Estimated by a model fitted to DFT

Crystal & Symmetry & Case & Theory & Remark & Result \\
\hline
wurtzite gallium mononitride & - & complex of interstitial nitrogen and a strontium substitutional on gallium & estimated hybrid DFT (HSE06) & - & pairing energy (positive means attraction) for $\mathrm{Sr_{Ga}}$′ + $\mathrm{N_{i}}$′ -> ($\mathrm{Sr_{Ga}}$-$\mathrm{N_{i}}$)′′ -0.24 eV \\
wurtzite aluminium nitride & P6$_3$mc & complex of an interstitial vanadium atom and interstitial nitrogen & ML-hybrid DFT (HSE06) & - & pairing energy (positive means attraction) for $\mathrm{N_{i}}^{•}$ + $\mathrm{vanadium_{i}}^{••}$ -> ($\mathrm{N_{i}}$-$\mathrm{vanadium_{i}}$)$^{•••}$ 0.57 eV \\
monoclinic zirconium(IV) oxide & - & complex of an indium substitutional on zirconium and a hafnium substitutional on zirconium & ML-estimated hybrid DFT (HSE06) & - & pairing energy (positive means attraction) for Fermi level at the host's own trapped hole's level -0.02 eV \\
m-hafnium(IV) oxide & - & complex of a tungsten substitutional on hafnium and a cadmium substitutional on hafnium & ML-estimated hybrid DFT (HSE06) & - & pairing energy (positive means attraction) for $\mathrm{Cd_{Hf}}$′′ + $\mathrm{W_{Hf}}^{•}$ -> ($\mathrm{Cd_{Hf}}$-$\mathrm{W_{Hf}}$)′ 0.68 eV \\
4H-SiC & P63mc & Bi on C's site next to Mg on Si's site & surrogate hybrid DFT (HSE06) & - & pairing energy (positive means attraction) for $\mathrm{Bi_{C}}^{•}$ + $\mathrm{Mg_{Si}}^{•}$ -> ($\mathrm{Bi_{C}}$-$\mathrm{Mg_{Si}}$)$^{••}$ 2.07 eV \\
alpha-aluminum(III) oxide & - & complex of an interstitial nickel atom and a carbon substitutional on aluminum & estimated hybrid DFT (HSE06) & shallow levels aren't counted & E(3−/4−) - E$_{VBM}$ 7.29 eV \\
alpha-quartz silicon(IV) oxide & - & complex of a selenium substitutional on oxygen and a beryllium substitutional on silicon & surrogate hybrid DFT (HSE06) & shallow levels aren't counted & E$_{CBM}$ - E(2+/+) 6.51 eV \\
Ga$_2$O$_3$ (gallium sesquioxide) & C2/m & diffusion of interstitial vanadium, β-phase, +4 charge state & ML-predicted hybrid DFT (HSE06) & - & migration barrier 0.98 eV \\